Learned estimates of DFT results for materials that may not exist

When monoclinic BiGa7S48Sb24 (Cm, No. 8) is calculated with ML-r²SCAN+D4, the B_0 is 24.9 GPa.
When NaZn4(BO3)3 (P2/c) is calculated with ML-r2SCAN, the B_0 is 78 GPa.
We ran ML-r2SCAN on hexagonal As4Cs2InMn2Zn (P-6m2, No. 187) and found that its B_0 is 30.9 GPa.
We ran ML-r2SCAN on Mg6SnPd (F4132) and found that its B_0 is 54 GPa.